Estimated by a model fitted to DFT

P6/mmm ThNi2(10-10) on Ibam V6Si5(011) by estimated r2SCAN+rVV10 -> interfacial work of separation 4.4 J m-2
Ba2ZnAs2(010) (Ibam) deposited on BiF3(100) (Pnma) by estimated r2SCAN+rVV10 -> interfacial work of separation 1.2 J m-2
R-3m Cs2O(10-14) on R-3m RbTmS2(10-11) by estimated r2SCAN+rVV10 -> interfacial work of separation 0.5 J m-2
Ta2GaC(0001) (P63/mmc) deposited on B6As(01-12) (R-3m) by estimated r2SCAN+rVV10 (remark: this method failed a lab check: work of separation) -> interfacial work of separation 4.5 J m-2
BiCuS2(001) (Pnma) deposited on NaCl(110) (Fm-3m) by estimated r2SCAN+rVV10 -> interfacial work of separation 0.3 J m-2
PtCoO2(0001) (R-3m) deposited on GaS(0001) (P63/mmc) by estimated r2SCAN+rVV10 (remark: this method failed a lab check: work of separation) -> interfacial work of separation 1.9 J m-2
Rh(111) (Fm-3m) deposited on La(100) (Fm-3m) by estimated r2SCAN+rVV10 -> interfacial work of separation 4.1 J m-2
ZrRh3(100) (Pm-3m) deposited on WSi2(110) (I4/mmm) by estimated r2SCAN+rVV10 -> interfacial work of separation 5 J m-2